| compound | space group | case | method | result |
|---|---|---|---|---|
| W3Se2S4 | P-6m2 | - | ML-r2SCAN+rVV10 shifted to the HSE06 gap | E_onset (direct absorption, α = 1/μm) 1.97 eV |
| Sr3GeO5 | P-43m | neutral missing Sr atom, Sr-rich growth conditions | ML-r2SCAN | total magnetic moment change ΔM 1.42 μB |
| Ni9In2Sn | P4/mmm | - | ML-r2SCAN | reflectivity at 450 nm 52.5 % |
| Sc2Ta3Zn3AgIrO16 | Pc | - | ML-r2SCAN, of the electrons alone, at long wavelengths | index of refraction (n) 2.42 |